# Neural-network predictions for known or invented materials

| Compound | Space group | Case | Functional | Remark | Result |
|---|---|---|---|---|---|
| ZrZn<sub>10</sub>Ga<sub>4</sub>Ru | #119 | - | ML-r2SCAN meta-GGA | - | predicted bandgap energy 0.00 eV |
| feldspar-type SrGa<sub>2</sub>Si<sub>2</sub>O<sub>8</sub> | - | (42-1) slab | ML-r2SCAN meta-GGA | - | surface energy 1.03 J m-2 |
| In<sub>x</sub>Al<sub>1−x</sub>As (x = 0.8125)/Al<sub>0.625</sub>Ga<sub>0.375</sub>As<sub>0.5</sub>Sb<sub>0.5</sub> heterojunction grown on InP(001) | - | - | ML-HSE06 + SOC | this method failed a lab check | valence band offset of the first layer with respect to the second layer -0.14 eV |
| Na3POS3 | Cmc21 | - | ML-r2SCAN meta-GGA | - | clamped-ion permittivity ε<sub>∞</sub> computed with the r2SCAN functional 3.32 |
| ZrRh<sub>3</sub>(110)/HfS<sub>3</sub>(001) | - | - | ML-r2SCAN+rVV10 with HSE06 band edges | this method failed a lab check | barrier height Φ<sub>Bn</sub> 0.20 eV |
| Al<sub>3</sub>Sc(111) on polar orthorhombic hafnia-structured ZrO<sub>2</sub>(110) | - | - | ML-r2SCAN+rVV10 with HSE06 band edges | - | barrier height Φ<sub>Bn</sub> 1.42 eV |
| YSc2N3 | C2/m | S on N's site | ML-r2SCAN+rVV10 with HSE06 band edges | further charges may be stable | transition level ε(+1/0) measured from the VBM 1.00 eV |
| ordered Mg<sub>0.25</sub>Hg<sub>0.75</sub>Te | #215 | promethium-for-mercury substitution, optimal growth conditions for forming the defect | ML-r2SCAN+rVV10 with HSE06 band edges | further charges may be stable | midgap formation energy 1.08 eV |
| ZrPt<sub>3</sub> contact to AlN(0001) | - | - | ML-r2SCAN meta-GGA | - | interface energy E<sub>int</sub> 1.95 J m-2 |
| CaLaCo<sub>4</sub> | #160 | (10-14) slab | ML-r2SCAN meta-GGA | - | NH<sub>3</sub> adsorption energy (r2SCAN) -0.86 eV |
| As in Au at 750 K | - | - | ML-r2SCAN meta-GGA | - | GB segregation free energy -0.38 eV |
| CaVO<sub>3</sub>F | #190 | (11-22) slab, from the bulk band edges | ML-HSE06 hybrid DFT | - | VBM depth below vacuum 8.78 eV |
| Cs<sub>2</sub>ZnHfS<sub>4</sub> | #61 | - | ML-r2SCAN meta-GGA | - | isotropic average of the lattice thermal conductivity tensor at 300 K without isotopic disorder (phonon Boltzmann equation, r2SCAN meta-GGA) 0.48 W/m·K |
| BaCaGe<sub>3</sub> | #63 | - | ML-r2SCAN meta-GGA | - | resistivity ρ at 300 K 64 μΩ-cm |
| Ga2GeO5 | Pnnm | (310) surface, from the bulk band edges | ML-HSE06 hybrid DFT | - | VBM depth below vacuum 9.59 eV |
| Pd2AlSn | P4/mmm | neutral Pd vacancy, Pd-rich | ML-r2SCAN meta-GGA | - | E<sub>form</sub> 1.23 eV |